SrCo<sub>2</sub>As<sub>2</sub> in I4/mmm
functional: ML-r2SCAN meta-GGA
Drude plasma energy ħΩ_p: 3.92 eV